Approximate values from a learned model for possibly hypothetical materials

With ML-r²SCAN, we obtain for Pt3Se2 (No. 13) a formation energy of -0.23 eV/atom. Calculations on Ti5Mn3O16 (No. 8) with ML-r²SCAN+U yield a formation energy of -2.72 eV/atom.